Estimates, from a fitted model

# ML-estimated fundamental band gap [eV]; ML-estimated heat of formation [eV/at.]; ML-estimated heat conductivity [W m⁻¹ K⁻¹]
Ga₁.₀₈Sb₀.₉₂Se₀.₁₅: 0.70 -0.27 7.3
GaLiGe₃Se₈: 2.4 -0.56 0.97
Lu₀.₃₃Er₀.₆₇VO₄: 3.7 -3.16 6.3
BaAgSF: 2.8 -2.24 1.30
K6Ta2.7Nb1.3S22: 1.9 -0.99 0.97
Al₂GeO₅: 7.1 -2.93 8.5
Ag0.2203Li0.6607Al5.544S7.575: 3.3 -1.30 2.61
NPb₆IO₁₀: 2.8 -0.95 0.67
B2Ca4SO10: 6.1 -2.95 2.02
DyH₂BrO₂: 5.4 -2.22 1.63
Hf3SO9: 5.8 -3.12 3.87
MnAg2I6O18: 2.2 -0.48 0.97
AgInOS (Cc): 1.8 -0.87 1.31
RbGdTe₃Zn: 2.0 -1.24 0.87
RbAlBr3: 4.2 -1.59 0.65
Ge₂Ag₂Hg₃Se₈ (I-43d): 1.3 -0.27 0.362
CuGa₀.₅₂Cr₀.₄₈O₂: 2.9 -1.67 4.23
Sr₀.₉₂Eu₀.₀₈HCl (P4/nmm): 2.7 -1.81 1.81